Estimated by a model fitted to DFT

Compound & Functional & Remark & Work of separation [J/m²] \\
\hline
Pm$\bar{3}$m LaMg(100)/P2$_1$/c SrNb$_2$O$_6$(011) interface & surrogate r2SCAN+rVV10 & this method failed a lab check: work of separation & 1.4 \\
Im$\bar{3}$m Li(110)/P4/mmm CoPt(001) interface & surrogate r2SCAN+rVV10 & - & 3.3 \\